Estimates, from a fitted model

Columns: ML-estimated χ [eV]; ML-estimated enthalpy of formation ΔH_f [eV/atom]
AgB2F7 = 3.22 -2.6
Sc2Ga3As5 = 3.95 -0.74
Ba6Na9Al2Sb9 = 2.16 -0.8
CaCdC4(SN)4 = 2.60 -0.18
CsAg = 1.68 0.00
CdW3Se7 = 4.32 -0.53
Zn0.72Sn1.28N2 = 4.57 -0.08
Hf2AgS2H2N2Cl (P212121, #19) = 3.74 -1.1
SePt = 4.90 -0.32
Ca3Al2P4 = 2.78 -1.2
Ca5Sn2P6 (Pbam, #55) = 3.18 -1.0
In4O7 = 4.67 -1.8
Mg3Cd10Cu2GeSe16 = 4.77 -0.75
CdTe0.94Se0.06 = 4.60 -0.52
Cd3N2 = 4.16 0.25
CH6NSiCl3 (Pc, #7) = 1.98 -0.66
BaNa2SnO4 = 1.68 -2.2
Al3SnH5CN2 (Pm-3m) = 3.15 -0.39
BaCu2SnTe4 = 4.01 -0.64
PtBr4 = 5.21 -0.36
In3Sb2P = 4.25 -0.20
CsNaCaSeS = 0.37 -1.7
GaTeH6C2F3 (Pbcm, #57) = 2.64 -0.8
GaGeF5 = 2.90 -2.5